These calculated values have been blurred a little, so none is exact

o-hafnia (Pca2₁), Sr-Ta pair (Sr_Hf–Ta_Hf) | approximate HSE (remark: some electrons of Sr_Hf–Ta_Hf(-5) may be the host's own; Sr_Hf–Ta_Hf(-5) may not be converged; some electrons of Sr_Hf–Ta_Hf(-6) may be the host's own; Sr_Hf–Ta_Hf(-6) may not be converged) | charge-state transition level (-5/-6) under the CBM 0.8 eV
m-zirconium dioxide, Si-Ta pair (Si_Zr–Ta_Zr) | approximate HSE (remark: some electrons of Si_Zr–Ta_Zr(-2) may be the host's own) | charge-state transition level (-1/-2) under the CBM 0.54 eV